Crystal, Symmetry, Theory, Estimated energy band gap [eV]
Ra2OBrF, "P3m1, no. 156", ML-DFT-HSE06, 3.83